Approximate values: calculated results with some random noise added.

Using approximate r2SCAN+rVV10 with HSE06 band edges, we find that the conduction band step from ScNiSb to ScTaO4 for P2/c ScTaO4(110) on F-43m ScNiSb(110) is about 0.5 eV.
Within approximate r²SCAN, the change in the band offsets of In0.5Ga0.5P relative to GaAs for Fe in place of Ga or In at the interface of In0.5Ga0.5P on GaAs(001) (1.56×10¹⁴ per cm²) comes to 0.0 eV.
If you need the conduction band step from InAs0.0625P0.9375 to In0.5Ga0.5As for the interface of InAs0.0625P0.9375 with In0.5Ga0.5As grown on InAs0.0625P0.9375(001), approximate HSE06 with spin–orbit coupling gives about -0.39 eV.
Going by approximate PBE0, the E_bind for In_Hf^{-1} + Nb_Hf^{+1} -> (In_Hf–Nb_Hf)^{0} (> 0 is attractive) for the In-Nb pair (InHf–NbHf) in monoclinic hafnium oxide should be 0.4 eV.
If approximate HSE06 is used for the Hf-Zn pair (HfIn–ZnIn) in bixbyite indium oxide (Ia-3), the resulting E_bind for Fermi energy at the conduction band edge (> 0 is attractive) is about 0.46 eV.
The predicted 2D migration barrier in the (0 0 1) plane for Ar migration by the interstitial mechanism in BN (P63/mmc, hexagonal, charge 0), using approximate HSE06, is 0.09 eV.
In this work, the valence band step from AlAs to Ge3N4 for Ge3N4(10-10) [P31c]/AlAs(110) [F-43m] at the approximate r2SCAN+rVV10 with HSE06 band edges level is about -0.39 eV.
The approximate HSE06 with spin–orbit coupling segregation energy E_seg from the bulk for wide sample 1 of the Si/amorphous Ti0.50Si0.50 interface with Sb in place of Si at site 7 of layer 2 (surrounded by 2 Ti and 4 Si) is about -0.58 eV.
